Predictions of a model fitted to DFT for known or invented materials (not calculations).

Q: What does ML-r2SCAN give for MgGa4Al4 (I4/mmm)?
A: The permittivity at 633 nm (ε1) is -51.0.

Task: estimate the ML-r2SCAN result for AgRhO2 (P6_3/mmc).
Answer: isochoric specific heat at 298 K 0.312 J/(g K)